# Predictions of a model fitted to DFT for materials that may not exist (not calculations)

We ran ML-r²SCAN+rVV10 on amorphous Na0.53Al0.47O0.67N0.2 (remark: a learned potential made the glass) and found that its material density is 2.8 g/cm³. We ran ML-r²SCAN+rVV10 on amorphous 32.2La2O3-24.3Al2O3-17.4Y2O3-26.1TiO2 (mol%) (remark: a learned potential made the glass) and found that its material density is 5.0 g/cm³. We ran ML-r²SCAN+rVV10 on amorphous 67.9HfO2-14.9Ta2O5-13.1MgO-4.2Al2O3 (mol%) (remark: a learned potential made the glass) and found that its material density is 8.3 g/cm³. We ran ML-r²SCAN+rVV10 on amorphous Hf0.45Al0.35Si0.2O1.07N0.503 (remark: a learned potential made the glass) and found that its material density is 6.5 g/cm³. We ran ML-r²SCAN+rVV10 on amorphous 64.3HfO2-19B2O3-16.7WO3 (mol%) (remark: a learned potential made the glass) and found that its material density is 6.7 g/cm³. We ran ML-r²SCAN+rVV10 on amorphous 46.8SiO2-36.3WO3-17Y2O3 (mol%) (remark: a learned potential made the glass) and found that its material density is 4.5 g/cm³. We ran ML-r²SCAN+rVV10 on amorphous Si0.51Ge0.49O1.172N0.552 (remark: a learned potential made the glass) and found that its material density is 3.4 g/cm³. When amorphous 73SiO2·27ZrO2 is calculated with ML-r²SCAN+rVV10 (remark: a learned potential made the glass), the material density is 2.9 g/cm³. We ran ML-r²SCAN+rVV10 on amorphous Mg18Te12Se70 (remark: a learned potential made the glass) and found that its material density is 4.4 g/cm³. When amorphous Cu78Al11Hf11 oxide is calculated with ML-r²SCAN+rVV10 (remark: a learned potential made the glass), the material density is 6.1 g/cm³. We ran ML-r2SCAN on amorphous Zr60Nb40 (remark: a learned potential made the glass) and found that its material density is 7.2 g/cm³. We ran ML-r²SCAN+rVV10 on amorphous 57.1SiO2-19P2O5-23.8CaO (mol%) (remark: a learned potential made the glass) and found that its material density is 2.5 g/cm³.